Estimated by a model fitted to DFT

LaSF (001) deposited on Ge (100)
functional: ML-estimated r2SCAN+rVV10
separation work: 0.97 J/m^2

V2GaC (10-10) deposited on V (110)
functional: ML-estimated r2SCAN+rVV10
separation work: 3.99 J/m^2

Pm-3m HfRu(110) on I-42d AgInTe2(001)
functional: ML-estimated r2SCAN+rVV10
remark: this method failed a lab check: work of separation
separation work: 2.13 J/m^2

TiRe (111) deposited on GaP (110)
functional: ML-estimated r2SCAN+rVV10
remark: this method failed a lab check: work of separation
separation work: 3.52 J/m^2

NbIr (110) deposited on CaI2 (0001)
functional: ML-estimated r2SCAN+rVV10
remark: this method failed a lab check: work of separation
separation work: 0.34 J/m^2

Co2Si (001) deposited on TeO2 (101)
functional: ML-estimated r2SCAN+rVV10
remark: this method failed a lab check: work of separation
separation work: 1.48 J/m^2

MnPd (001) deposited on Ba2SnO4 (001)
functional: ML-estimated r2SCAN+rVV10
remark: this method failed a lab check: work of separation
separation work: 1.19 J/m^2

YPtSb (100) deposited on KCl (100)
functional: ML-estimated r2SCAN+rVV10
separation work: 0.57 J/m^2

TcP3 (100) deposited on 6H SiC (0001)B
functional: ML-estimated r2SCAN+rVV10
separation work: 3.68 J/m^2

Pnma PdSi(011) on P63/mmc Hf2S(0001)
functional: ML-estimated r2SCAN+rVV10
separation work: 4.13 J/m^2

Cr2AlC (0001) deposited on YAg (111)
functional: ML-estimated r2SCAN+rVV10
separation work: 3.04 J/m^2

CrB4 (100) deposited on Ir3Si4 (100)
functional: ML-estimated r2SCAN+rVV10
separation work: 4.06 J/m^2

Fd-3m YIr2(110) on Fm-3m Th(110)
functional: ML-estimated r2SCAN+rVV10
separation work: 4.24 J/m^2

MnIr (101) deposited on Cs (100)
functional: ML-estimated r2SCAN+rVV10
separation work: 1.05 J/m^2

Ru (0001) deposited on KZnF3 (110)
functional: ML-estimated r2SCAN+rVV10
remark: this method failed a lab check: work of separation
separation work: 0.85 J/m^2

Ce (001) in contact with Ti-terminated Ti2GaC (0001)
functional: ML-estimated r2SCAN+rVV10
remark: this method has passed no lab check, and failed one on pairs that react
ideal work of separation (W_sep): 2.97 J/m^2

I4/m Nb5Se4(100) on F-43m GaP(110)
functional: ML-estimated r2SCAN+rVV10
remark: this method failed a lab check: work of separation
separation work: 0.41 J/m^2

ScSb (100) deposited on Ba2BiSbO6 (10-14)
functional: ML-estimated r2SCAN+rVV10
remark: this method failed a lab check: work of separation
separation work: 1.45 J/m^2

Pnnm CuSe2(001) on P63/mmc Re(0001)
functional: ML-estimated r2SCAN+rVV10
separation work: 3.17 J/m^2

AuZn (100) deposited on As2O5 (100)
functional: ML-estimated r2SCAN+rVV10
remark: this method failed a lab check: work of separation
separation work: 2.63 J/m^2

Nb3B2 (100) deposited on Pd2Ge (10-10)
functional: ML-estimated r2SCAN+rVV10
separation work: 3.6 J/m^2

CoGa3 (001) deposited on Ag (111)
functional: ML-estimated r2SCAN+rVV10
separation work: 2.09 J/m^2

Pb (100) deposited on Pt3Te4 (0001)
functional: ML-estimated r2SCAN+rVV10
separation work: 0.68 J/m^2

Li2AgSb (110) deposited on CsS (101)
functional: ML-estimated r2SCAN+rVV10
separation work: 0.54 J/m^2